Machine-learning estimates for known or invented materials

Crystal, Symmetry, Method, Valence-band hole effective mass [m₀]
CsRbCuAs, #11, ML-r2SCAN+rVV10, 1.93
Sr3Ge8Te18As6S12, P3, ML-r2SCAN+rVV10, 1.39
AgRhTiS4, #74, ML-DFT-r2SCAN, 0.81
KTlHg2Cl6, #146, ML-r2SCAN+rVV10, 1.56